Rough figures, taken from calculations and perturbed at random

| Compound | Space group | System | Functional | Remark | Result |
|---|---|---|---|---|---|
| monoclinic HfO2 | P21/c | F on O's site next to Y on Hf's site | approximate hybrid DFT (HSE06) | at or just beyond a band edge in HSE06 | (2-/-) charge transition level above the VBM 5.81 eV |
| alpha-quartz SiO2 | P3221 | C on Si's site next to interstitial Na | approximate hybrid DFT (HSE06) | C_Si–Na_i can rearrange into a lower defect | (+/2+) charge transition level above the VBM -0.55 eV |
| MgO (magnesium oxide) | - | Na_Mg–Na_Mg complex | approximate hybrid DFT (HSE06) | - | (2-/-) charge transition level above the VBM 1.24 eV |
| wurtzite GaN | P63mc | In on Ga's site next to Mn on Ga's site | approximate hybrid DFT (HSE06) | - | (+/2+) charge transition level above the VBM 0.23 eV |
| Si | - | V_Si–Al_Si complex | approximate hybrid DFT (HSE06) | - | (2-/-) charge transition level above the VBM 0.59 eV |
| GaAs (gallium arsenide) | - | Zn_Ga–As_Ga complex | approximate hybrid DFT (HSE06) | - | (-/0) charge transition level above the VBM 1.14 eV |
| tetragonal SrTiO₃ | I4/mcm | V_Sr–Nb_Ti complex | approximate hybrid DFT (HSE06) | sensitive to the host's soft mode; the perfect host can distort, which the reference lacks; the host may rearrange around Nb_Ti–v_Sr(+2); a lower state of Nb_Ti–v_Sr(+2) may be missing | (-/2+) charge transition level above the VBM 0.54 eV |
| ZnO (zinc oxide) | - | Na_Zn–Ag_Zn complex | approximate hybrid DFT (HSE06) | - | (-/0) charge transition level above the VBM 0.87 eV |
| monoclinic Ga₂O₃ | - | N_O–Li_Ga complex | approximate hybrid DFT (HSE06) | - | (3-/2-) charge transition level above the VBM 3.89 eV |
| hexagonal La₂O₃ | P3̄m1 | Hf_La–F_O complex | approximate hybrid DFT (HSE06) | - | (+/2+) charge transition level above the VBM 4.25 eV |
| beta-Si₃N₄ | - | Hf_Si–C_Si complex | approximate hybrid DFT (HSE06) | some electrons of C_Si–Hf_Si(-4) may be the host's own; C_Si–Hf_Si(-4) may not be converged | (4-/3-) charge transition level above the VBM 5.64 eV |
| AlN (aluminum nitride) | - | V_Al–Y_Al complex | approximate hybrid DFT (HSE06) | Y_Al–v_Al can rearrange into a lower defect | (-/0) charge transition level above the VBM 1.71 eV |